Machine-learning estimates, not calculations

| Crystal | Case | Functional | Remark | Result |
|---|---|---|---|---|
| polar orthorhombic HfO2 | Ag_Hf-Mn_i complex | surrogate HSE06 | shallow levels aren't counted | energy of the +1/0 transition above the valence band top 2.08 eV |
| 4H-SiC | P on Si's site next to a vacancy of Si | ML-HSE06 | shallow levels aren't counted | CBM-referenced depth of ε(-1/-2) 0.82 eV |